Surrogate-model predictions (not calculations)

compound; symmetry; system; method; remark; result
71.8TeO2–28.2Ta2O5 glass (mol%); -; -; ML-r2SCAN with HSE06's shift; "a learned potential made the glass; this method failed a lab check"; estimated Tauc-plot optical bandgap 3.85 eV
amorphous SiO2/HfO2 with an oxide layer of 75% Nb and 25% Tm; -; -; ML-r2SCAN meta-GGA; "a learned potential made the glass; this method failed a lab check; the HfO2 is largely crystalline"; threshold voltage shift -0.108 V
WMgO4; C2/m; -; ML-r2SCAN meta-GGA; -; hole effective mass m_h* 6.2 m_0
crystalline Cu on amorphous ZrO2 with 4.5 O/nm² between them; -; -; ML-r2SCAN meta-GGA; "a learned potential made the glass; this method failed a lab check"; effective work function of the metal on the dielectric 5.38 eV
CoPt2Cu; Pmmm; -; ML-r2SCAN meta-GGA; -; enthalpy of formation -0.14 eV per atom
amorphous Ti81Nb13Bi6 oxide; -; -; ML-r2SCAN+rVV10; a learned potential made the glass; formation energy relative to the pure elements -3.15 eV per atom
NiSbIrO6; P-31c; -; ML-r2SCAN+U; -; enthalpy of formation -1.18 eV per atom
PbRb2Si3O9; P-4m2; -; ML-r2SCAN meta-GGA; -; shear modulus G 39.9 GPa
Ge16S7; I-43m; (110) face; ML-r2SCAN meta-GGA; -; r2SCAN-calculated oxygen adsorption energy ΔE_O -0.22 eV
ZnCa14SbO16; P-1; -; ML-r2SCAN+U; -; m_e* 1.98 m_0
V2Co4O9; I4mm; -; ML-r2SCAN+U and HSE06; -; high-frequency dielectric constant ε_∞ 4.93
InLaTeO6; P312; -; ML-r2SCAN, quasi-harmonic to first order; -; r²SCAN orientation-averaged coefficient of linear thermal expansion at 300 K 4.2 ×10⁻⁶ K⁻¹
V2GeZr2; Pmmn; -; ML-r2SCAN meta-GGA; -; estimated bandgap 0.00 eV
HfRb2O3; Cmcm; (001) face, from the bulk band edges; ML-r2SCAN meta-GGA; -; ionisation energy 4.91 eV
Ni2IrTe3; P21/m; (10-1) face; ML-RPBE; -; E_ad of Cl using RPBE 0.29 eV
ZrScY2O5N; P-6m2; -; ML-r2SCAN meta-GGA; -; enthalpy of formation -3.42 eV per atom
Cd3Si2O7; P21/c; (001) face, from the bulk band edges; ML-r2SCAN meta-GGA; -; ionisation energy 7.04 eV
Rh5AgS8; Pm; -; ML-r2SCAN meta-GGA; -; hole effective mass m_h* 1.82 m_0
KS9; C2/c; -; ML-r2SCAN+rVV10; -; B_0 11.2 GPa
amorphous As68Te32; -; -; ML-r2SCAN+D3; a learned potential made the glass; energy of formation (E_form) 0.12 eV per atom
YNi3/6H-SiC(0001); -; -; ML-r2SCAN with HSE06 band edges; this method failed a lab check; electron Schottky barrier 1.17 eV
Sm5Zr3Ti2N5O10; P1; -; ML-DFT (PBEsol); -; enthalpy of formation -2.85 eV per atom
amorphous Ge36Si25S34Se5; -; -; ML-HSE06 hybrid DFT; a learned potential made the glass; estimated energy gap excluding band tails 1.95 eV
SnMg3SrN4; P42/m; Mg vacancy (VMg), optimal growth conditions for forming the defect; ML-r2SCAN with HSE06 band edges; further charges may be stable; defect formation energy E^f for a mid-gap Fermi level 3.69 eV
scandium in iridium at 600 K; -; -; ML-r2SCAN meta-GGA; -; ΔG_seg at grain boundaries -0.61 eV
ScKFr2I6; Fm-3m; -; ML-r2SCAN+rVV10; without LO-TO splitting; highest Γ-point phonon frequency 213 1/cm
tetragonal PbTiO3(100)/orthorhombic BaTiO3(100) heterointerface; -; -; ML-r2SCAN+rVV10 with HSE06 band edges; -; valence band offset (film relative to the substrate) 1.01 eV
Pb3Hf6K4C2O21; P63/mmc; H interstitial defect (H_{i}); ML-HSE06 hybrid DFT; further charges may be stable; E(+1/0) - E_VBM 3.06 eV
Fe2Al; P6/mmm; (10-13) surface; ML-DFT (PBEsol); -; surface energy 2.46 J m⁻²
ZnIn; Cmcm; -; ML-r2SCAN meta-GGA; -; intraband plasma frequency 8.75 eV
Al5KO8; C2/m; -; ML-r2SCAN meta-GGA; -; electronic part of the relative permittivity at the r²SCAN level 2.86
junction between ZnCdTe (Zn fraction 0.0625) and Hg0.375Cd0.625S0.25Te0.75 on a (110) InSb substrate; -; -; ML-HSE06+SOC; this method failed a lab check; valence band offset (first layer relative to the second layer) -0.10 eV